Learned estimates of DFT results for possibly hypothetical materials:

Sr2YSi4B4 in P2/m, #10 was studied in ML-r2SCAN, where its stiffness matrix element C12 equals 44 GPa.
Within ML-r2SCAN+rVV10 shifted to the HSE06 gap, RbTcH2Cl8 in P-1, #2 is found to have a direct absorption edge (α = 1 μm⁻¹) of 1.2 eV.
Within ML-r2SCAN, Na2YWO4(AsO4) in Ibca, #73 is found to have a cohesive energy of 5.5 eV/atom.
the Pt-In-Sn compound Pt12In3Sn in P4/mmm, #123 was studied in ML-r2SCAN, where its cohesive energy equals 5.4 eV/atom.